# Neural-network predictions for possibly hypothetical materials

1. Sn3Tc on amorphous Al2O3 with 7 O/nm² between them: ML-r2SCAN (remark: a learned potential made the glass) unrelaxed work of separation 1.89 J/m²
2. RuTi/a-ZrO2, with 7 O/nm² at the interface: ML-r2SCAN (remark: a learned potential made the glass) unrelaxed work of separation 3.74 J/m²
3. Al3La/a-HfSiO4: ML-r2SCAN (remark: a learned potential made the glass) unrelaxed work of separation 1.65 J/m²
4. Ni3Nb on amorphous ZrO2: ML-r2SCAN (remark: a learned potential made the glass) unrelaxed work of separation 2.43 J/m²
5. crystalline W3Rh/a-HfO2: ML-r2SCAN (remark: a learned potential made the glass) unrelaxed work of separation 2.88 J/m²
6. PtMn/a-ZrO2: ML-r2SCAN (remark: a learned potential made the glass) unrelaxed work of separation 2.05 J/m²
7. IrSi/a-ZrO2, with 2 O/nm² at the interface: ML-r2SCAN (remark: a learned potential made the glass) unrelaxed work of separation 3.05 J/m²
8. largely disordered Pt3Y/a-ZrO2: ML-r2SCAN (remark: a learned potential made the glass) unrelaxed work of separation 3.19 J/m²
9. W3Hf/a-HfO2: ML-r2SCAN (remark: a learned potential made the glass) unrelaxed work of separation 3.45 J/m²
10. VTa/a-SiO2: ML-r2SCAN (remark: a learned potential made the glass) unrelaxed work of separation 2.57 J/m²
11. crystalline VW/a-HfSiO4: ML-r2SCAN (remark: a learned potential made the glass) unrelaxed work of separation 2.25 J/m²
12. Sn3Al on amorphous SiO2: ML-r2SCAN (remark: a learned potential made the glass) unrelaxed work of separation 0.13 J/m²
13. crystalline Ti3AlN4/a-ZrO2: ML-r2SCAN (remark: a learned potential made the glass) unrelaxed work of separation 2.24 J/m²
14. crystalline Zr3Mo/a-HfO2: ML-r2SCAN (remark: a learned potential made the glass) unrelaxed work of separation 3.67 J/m²
15. crystalline W3HfC4/a-HfO2, with 2 O/nm² at the interface: ML-r2SCAN (remark: a learned potential made the glass) unrelaxed work of separation 3.52 J/m²
16. MoAl/a-HfO2: ML-r2SCAN (remark: a learned potential made the glass) unrelaxed work of separation 2.11 J/m²